Machine-learning estimates, not calculations

Within surrogate HSE, an interstitial cobalt atom next to tellurium at the oxygen position in β-Ga<sub>2</sub>O<sub>3</sub> is found to have a binding energy (positive if they attract) (between neutral defects) of 0.09 eV.
Mg on Zn's site next to interstitial Be in wurtzite ZnO [P63mc] was studied in ML-HSE, where its binding energy (positive if they attract) (Mg_Zn(0) + Be_i(+2) → Mg_Zn–Be_i(+2)) equals 0.02 eV.
Within ML-estimated HSE, a magnesium vacancy next to fluorine at the oxygen position in MgO is found to have a binding energy (positive if they attract) (between neutral defects) of 6.81 eV.
Within estimated HSE, substitutional palladium next to substitutional aluminum in Si is found to have a binding energy (positive if they attract) (Al_Si(-1) + Pd_Si(+2) → Al_Si–Pd_Si(+1)) of 1.25 eV.
Na on Ga's site next to interstitial N in wurtzite GaN [P63mc] was studied in surrogate HSE, where its binding energy (positive if they attract) (Na_Ga(0) + N_i(+2) → Na_Ga–N_i(+2)) equals 2.95 eV.
Within ML-predicted HSE, La on Hf's site next to Mg on Hf's site in HfSiO4 [I41/amd] is found to have a binding energy (positive if they attract) (La_Hf(-1) + Mg_Hf(-1) → La_Hf–Mg_Hf(-2)) of 0.13 eV.
An interstitial copper atom next to gallium at the silicon position in zinc-blende Si<sub>0.5</sub>Ge<sub>0.5</sub> (alloy in an ordered configuration) was studied in surrogate HSE, where its binding energy (positive if they attract) (Ga_Si(-1) + Cu_i(+1) → Ga_Si–Cu_i(0)) equals 0.48 eV.
A hafnium vacancy next to indium at the hafnium position in ferroelectric orthorhombic HfO<sub>2</sub> was studied in ML-predicted HSE, where its binding energy (positive if they attract) (Fermi level at the host's own trapped hole's level) equals 0.66 eV.
Within estimated HSE, P on C's site next to a vacancy of C in 4H-SiC [P63mc] is found to have a binding energy (positive if they attract) (between neutral defects) of 1.81 eV.
Interstitial nitrogen next to antimony at the aluminum position in AlN was studied in estimated HSE, where its binding energy (positive if they attract) (Fermi level at mid-gap) equals 1.73 eV.
Within ML-HSE, tin at the indium position next to niobium at the indium position in InP is found to have a binding energy (positive if they attract) (Nb_In(0) + Sn_In(+1) → Nb_In–Sn_In(+1)) of 0.04 eV.
Within estimated HSE, an interstitial fluorine atom next to calcium at the gallium position in InGaZnO<sub>4</sub> [P2/m] (alloy in an ordered configuration) is found to have a binding energy (positive if they attract) (Ca_Ga(-1) + F_i(0) → Ca_Ga–F_i(-1)) of 0.72 eV.
An interstitial sodium atom next to nitrogen at the oxygen position in bixbyite In<sub>2</sub>O<sub>3</sub> [Ia-3] was studied in ML-estimated HSE, where its binding energy (positive if they attract) (N_O(-1) + Na_i(+1) → N_O–Na_i(0)) equals 0.49 eV.
Within estimated HSE, In on Y's site next to K on Y's site in cubic Y2O3 [Ia-3] is found to have a binding energy (positive if they attract) (Fermi level at the conduction band's bottom) of -0.48 eV.
Within ML-HSE, silicon at the aluminum position next to niobium at the aluminum position in theta-Al<sub>2</sub>O<sub>3</sub> is found to have a binding energy (positive if they attract) (Nb_Al(+1) + Si_Al(+1) → Nb_Al–Si_Al(+2)) of -0.37 eV.
Within estimated HSE, substitutional zinc next to substitutional aluminum in Ge is found to have a binding energy (positive if they attract) (Al_Ge(-1) + Zn_Ge(-2) → Al_Ge–Zn_Ge(-3)) of -0.93 eV.